orthorhombic NbCr3Hg3Cl18F3 [Cmc21, No. 36]; ML-r²SCAN and HSE06; static dielectric constant 6.9
monoclinic Ba4Bi2O9 [P21/c, No. 14], neutral vacant O site (Vac_O), O-rich; ML-r2SCAN; formation enthalpy 1.26 eV
interface of CdSe1−xTex (x = 0.0625) with CdSe1−xTex (x = 0.25) grown on GaSb(001); ML-HSE06 + spin-orbit coupling (remark: this method failed a lab check); E_v(CdSe0.9375Te0.0625) - E_v(CdSe0.75Te0.25) -0.24 eV
rhombohedral ordered Cs0.5K0.5Al0.5Ga0.5O2 [R-3m, No. 166]; ML-r2SCAN; G 34.4 GPa